Estimated by a model fitted to DFT

surrogate r²SCAN+rVV10 run on Pa(110) on top of fcc Co(100) finished: work of separation = 5.26 J/m²
surrogate r²SCAN+rVV10 run on MnAl(001) on top of ZnSnP2(110) (remark: this method failed a lab check: work of separation) finished: work of separation = 2.27 J/m²
surrogate r²SCAN+rVV10 run on Ho(0001) on top of Mo2C(010) finished: work of separation = 4.08 J/m²
surrogate r²SCAN+rVV10 run on TiB2(0001) on top of BaAu2O4(110) (remark: this method failed a lab check: work of separation) finished: work of separation = 6.13 J/m²
surrogate r²SCAN+rVV10 run on F-43m GaSb(100) on Fm-3m SrSe(100) finished: work of separation = 0.61 J/m²
surrogate r²SCAN+rVV10 run on P21/m TiS3(001) on I41/a CaWO4(001) finished: work of separation = 0.25 J/m²
surrogate r²SCAN+rVV10 run on TbN(100) on top of Ag2ZnSnS4(001) finished: work of separation = 1.01 J/m²
surrogate r²SCAN+rVV10 run on Sc(0001) on top of HfO2(210) (polar orthorhombic hafnia type) (remark: this method failed a lab check: a work of adhesion's change between two substrates) finished: work of separation = 2.17 J/m²
surrogate r²SCAN+rVV10 run on Mo3Te4(10-11) on top of SrCl2(110) (remark: this method failed a lab check: work of separation) finished: work of separation = 0.41 J/m²
surrogate r²SCAN+rVV10 run on Ir3Si4(100) on top of SmSF(001) (remark: this method failed a lab check: work of separation) finished: work of separation = 1.27 J/m²
surrogate r²SCAN+rVV10 run on PtSn(10-10) on top of SrNbO3(100) finished: work of separation = 1.64 J/m²
surrogate r²SCAN+rVV10 run on LaRh(001) on top of CoPt(001) finished: work of separation = 3.5 J/m²